Crystal; Symmetry; System; Functional; Remark; Result
melt-quenched amorphous 76ZrO₂-24TeO₂ (mol%); -; -; ML-r2SCAN+rVV10; a learned potential made the glass; formation energy relative to the pure elements -3.02 eV per atom
melt-quenched amorphous 85.7SiO₂-14.3Y₂O₃ (mol%); -; -; ML-r2SCAN; a learned potential made the glass; predicted bandgap with tail states 4.77 eV
Mg₂Al₂Te₅; P3̄m1, #164; -; ML-r2SCAN; -; compression modulus 24.0 GPa
Ag3NbO4; P-43m; interstitial O; ML-HSE06; further charges may be stable; donor level (+/0) above Ev 0.33 eV
GaNbWS₅; P1, #1; bromine on the sulfur site; ML-HSE06; further charges may be stable; donor level (+/0) above Ev 0.79 eV
orthorhombic ScAlO₃ (100) with a 4H SiC (112̄0) overlayer; -; -; ML-r2SCAN+rVV10 with HSE06 band edges; -; ΔEv (SiC relative to ScAlO₃) 3.13 eV
MgAl₂ZrN₄; Pc, #7; -; ML-r2SCAN; -; compression modulus 167 GPa
rhombohedral InGaZnO₄ (112̄0) on top of orthorhombic Sb₂Se₃ (100); -; -; ML-r2SCAN+rVV10; this method failed a lab check; interfacial work of separation 0.46 J/m²
GaLiCl4; C2/c; -; ML-HSE06; -; predicted VBM–CBM gap 5.88 eV
Er2Be2GeO7; P-421m; -; ML-r2SCAN; without LO-TO splitting; top zone-centre optical mode 981 1/cm
Mn₂RhCu₄; Cmmm, #65; -; ML-r2SCAN; -; predicted VBM–CBM gap 0.00 eV
olivine Er₂ZnS₄; -; barium on the erbium site; an ML model of the study of a defect (r2SCAN, against HSE06's band edges); further charges may be stable; ΔHf of the defect at EF = E_VBM + Eg/2 in its most favorable growth limit 1.02 eV